# Machine-learning estimates for possibly hypothetical materials

- BaCu2As4 [P-1]: ML-r2SCAN+rVV10 imaginary part of the dielectric constant due to interband transitions at 3 eV 11.9
- K2GeN2 [Ibam]: ML-r2SCAN+rVV10 and r2SCAN α_e 1.70